Approximate values from a learned model for real and hypothetical materials (not first-principles results).

When Tl(0001) on PdSi(111) (MnP structure) is calculated with ML-r2SCAN+rVV10 (remark: this method failed a lab check), the interface separation energy is 1.42 J/m2.
When Pd2Si(10−11) (Fe2P structure) covered by Zn(0001) is calculated with ML-r2SCAN+rVV10 (remark: this method failed a lab check), the interface separation energy is 1.92 J/m2.
We ran ML-r2SCAN+rVV10 on Pt(001) on ZnWO4(010) (wolframite structure) (remark: this method failed a lab check) and found that its interface separation energy is 0.91 J/m2.
When CuZn(110) on TiO2(100) (rutile structure) is calculated with ML-r2SCAN+rVV10 (remark: this method failed a lab check), the interface separation energy is 0.62 J/m2.
We ran ML-r2SCAN+rVV10 on Ti-terminated Ti2AlC(0001) (211 MAX structure) covered by Ni(111) (remark: this method failed a lab check) and found that its interface separation energy is 5.44 J/m2.
When Cr(110) on MoN(10−11) (δ-MoN structure) is calculated with ML-r2SCAN+rVV10 (remark: this method failed a lab check), the interface separation energy is 4.09 J/m2.
We ran ML-r2SCAN+rVV10 on La2SiO5(100) (X1 oxyorthosilicate structure) covered by La(111) (remark: this method failed a lab check) and found that its interface separation energy is 1.31 J/m2.
We ran ML-r2SCAN+rVV10 on LaGaO3(100) (orthorhombic perovskite structure) covered by In(101) (remark: this method failed a lab check) and found that its interface separation energy is 0.78 J/m2.